# Predictions of a model fitted to DFT for materials that may not exist

Zn4As2Te in I-42d
functional: ML-r²SCAN+rVV10
density: 5.80 g/cm³